Estimates, from a fitted model

Columns: ML-estimated band gap [eV]; ML-estimated Debye temperature [K]; ML-estimated bulk modulus K [gigapascals]; ML-estimated enthalpy of formation [eV/atom]
Sb₂Se₁.₀₇S₁.₉₃ [Pnma], 1.37 199 28.6 -0.28
Ca₂O₅W, 3.91 435 105 -2.9
AgAsGa₂S₂, 1.75 272 64 -0.56
AgInS₄Sn, 1.57 228 62 -0.56
O₇RuW₃, 0.86 418 251 -1.8
InAlS3, 2.85 265 36.6 -1.1
Sb₀.₂₅Bi₀.₇₅I₃ [R3̄], 1.75 107 12.0 -0.35
BaMn₂O₆Zn, 1.87 418 114 -2.2
AlCu(PS3)2, 2.89 269 36.1 -0.60
LaTi₀.₉₉Al₀.₀₁O₃, 0.14 465 151 -3.5
EuS2, 1.57 270 68 -1.8
Sr3Ga2P4, 1.61 309 53 -1.0
As₂Ga₂MgP₂Si, 2.01 363 77 -0.45
LiMg2H7Os, 3.23 471 52 -0.34
RbGa0.8Fe0.2O2, 3.27 307 69 -2.0
AgCl₄Gd [P1̄], 4.49 178 35.8 -2.0
Al₃CuRb₂Se₆, 2.58 201 28.0 -1.2
C₃Ga₄, 1.57 522 141 0.16
Cd₀.₉₂Hg₀.₀₈Te, 1.18 156 40.6 -0.48
CdSe8Zn7, 2.48 258 62 -0.8
MnPSe₂.₁S₀.₉, 2.51 206 33.1 -0.56
BaBi₂S₄, 1.32 188 31.0 -0.9
FK₃La₆O₁₀, 5.12 341 83 -3.3
Cs2CuF2I2, 1.69 127 17.5 -1.8
Cd₂MgO₄Zn, 2.91 368 127 -1.8
Rb2OsCl6, 1.80 144 15.3 -1.5
Cs2FeAgBr2Cl4, 1.74 158 23.3 -1.5
NbSe2O2, 1.45 261 42.7 -1.5
FeH17S2N5ClO4 [Pnma], 3.02 346 22.5 -0.54
CaNaRbS₂ [I4/mmm], 3.96 277 31.7 -1.7
CdCr₂Te₄, 0.68 189 59 -0.45
ZnSc₂S₃.₅₆Se₀.₄₄, 1.97 357 82 -1.8